# ML estimates for materials that may not exist

With ML-r2SCAN and r2SCAN+rVV10, we obtain for Na2CdSnO4 (I-4) a static relative permittivity of 6.53.
Calculations on Ac4Ga3Au3S12 (R-3m) with ML-r2SCAN yield a static relative permittivity of 13.5.